| Compound | Space group | Case | Functional | Valence band maximum below the vacuum level [eV] |
|---|---|---|---|---|
| (11-26)-oriented rhombohedral CrGa3Mn2O8 surface | R-3m, No. 166 | from the bulk band edges | ML-r2SCAN+U | 5.52 |
| FePtSb6 | C2/m | (100) surface, from the bulk band edges | ML-DFT-r2SCAN | 4.61 |
| (1-10)-oriented triclinic RuBeF6 surface | P-1, No. 2 | from the bulk band edges | ML-DFT-HSE06 | 9.36 |
| (001)-oriented triclinic ZnMgSr2Si2Se6O3 surface | P-1, No. 2 | from the bulk band edges | ML-DFT-HSE06 | 6.12 |
| C15H12N2O2S | P21 | (101) surface, from the bulk band edges | ML-DFT-r2SCAN | 5.63 |
| (100)-oriented monoclinic Sb3AsO6 surface | P21, No. 4 | from the bulk band edges | ML-r2SCAN+rVV10 | 5.78 |
| (21-31)-oriented rhombohedral SnSrO3 surface | R-3, No. 148 | from the bulk band edges | ML-DFT-HSE06 | 6.91 |
| (201)-oriented orthorhombic ZrCa2S4 surface | Cmmm, No. 65 | from the bulk band edges | ML-DFT-HSE06 | 5.86 |
| SrMg2Bi2 | P-3m1 | (10-10) surface, from the bulk band edges | ML-DFT-HSE06 | 3.08 |
| (02-21)-oriented rhombohedral Bi8Ca7BaO20 surface | R-3c, No. 167 | from the bulk band edges | ML-DFT-HSE06 | 5.15 |
| Tl2Hg3Se4 | C2/c | (190) surface, from the bulk band edges | ML-r2SCAN+rVV10 | 5.34 |
| (001)-oriented orthorhombic Ba2AsO3N surface | Pnma, No. 62 | from the bulk band edges | ML-DFT-r2SCAN | 3.58 |